README: all listed values are machine-learned estimates of what the stated method would give and should not be cited as calculations or measurements. Some random noise has been added.

What does surrogate r²SCAN give for the segregation energy (negative when the best interface site is more stable than a site inside the semiconductor) of selenium on the Si sublattice at the plane of contact between ZrW₂ (relaxed from COD 1540828) and Si(001) (remark: an idealized interface)? -2.40 eV.
Applied to an overlayer of Ni(111) on spinel-type MgGa₂O₄(001) with chlorine at an areal density of 7.9 nm^-2 at the buried interface (remark: not checked against measurements), surrogate r²SCAN gives the separation energy per unit area (after relaxation, impurity kept on the side that minimizes the energy) as 0.0 J m⁻².
Result for Ni(001) on rock salt-type TiN(001) with an amount of aluminum equivalent to 0.38 ML where the two meet (remark: not checked against measurements), surrogate r²SCAN level, relaxed separation energy per unit area: about 1.7 J m⁻².
Surrogate r²SCAN predicts the work of separation (relaxed separated slabs minus the joined interface, per unit area, with the impurity on its preferred side) for the Pd(111)/tungsten carbide-type MoC(101̄0) boundary decorated with 8.6 atoms of chlorine per square nanometre (remark: not checked against measurements) to be 0.4 J m⁻².
Applied to a zirconium atom occupying a silicon lattice site next to a strontium atom occupying a silicon lattice site in zinc blende Si0.5Ge0.5 (ordered arrangement of the alloy atoms), surrogate HSE gives the E_b (neutral defects, > 0 is attractive) as 1.08 eV.
The surrogate HSE binding energy (positive if they attract) (between neutral defects) for Au on Si's site next to interstitial Sc in zinc-blende SiGe (F-43m, an ordered alloy) is 2.38 eV.
The surrogate HSE functional places the E_bind for neutral defects (isolated defects minus complex) for Ta on Si's site next to interstitial Zn in zinc-blende SiGe (F-43m, an ordered alloy) at about 3.1 eV.
If you need the binding energy (positive if they attract) (between neutral defects) for Te on P's site next to interstitial Mo in zinc-blende GaP (F-43m), surrogate HSE gives about 0.1 eV.
For the binding energy E_b for neutral defects (positive means attraction) for the O_i-Sb_O associate in rhombohedral LaAlO3, the surrogate HSE value is 3.1 eV.
At the surrogate HSE level, the binding energy (neutral pair from neutral constituents, positive means attraction) for a Ni_Si-Hf_N pair in sinoite (Si2N2O) is about 5.7 eV.
System: rock salt-type NaF(001) coated with In(101), with magnesium at an areal density of 3.5 nm^-2 at the boundary (remark: not checked against measurements); functional: surrogate r²SCAN; work of separation (relaxed separated slabs minus the joined interface, per unit area, with the impurity on its preferred side): 0.35 J m⁻².
Based on surrogate r²SCAN, the segregation energy per atom (most stable interface position minus a position inside the semiconductor) for the YSi/Ge(110) heterointerface hosting the tungsten interstitial (remark: an idealized interface) is estimated at -3.4 eV.
The surrogate r²SCAN result for the interface segregation energy of the MnSi/SiGe(001) interface with ruthenium at an interstitial site (remark: an idealized interface) is -2.13 eV.
If you need the trap binding energy (last interstitial only, all species neutral, positive if trapped) for interstitial platinum bound to the Mg4V complex in elemental silicon-I, surrogate HSE gives about 2.7 eV.
We consider Zn on Si's site next to interstitial Pd in zinc-blende SiGe (F-43m, an ordered alloy), for which the surrogate HSE binding energy for neutral defects (positive = bound) is 1.5 eV.
The short answer is that the surrogate HSE binding energy Eb (neutral defects, positive = bound) for the Ga vacancy next to an interstitial Hf atom in CuAu-type In₀.₅Ga₀.₅As (alloy with ordered site occupancy) is about 3.6 eV.
The binding energy (positive if they attract) (between neutral defects) for a defect pair of an interstitial Pd atom and Si-site Zn in zinc blende GeSi (ordered alloy phase), according to surrogate HSE, is 1.67 eV.
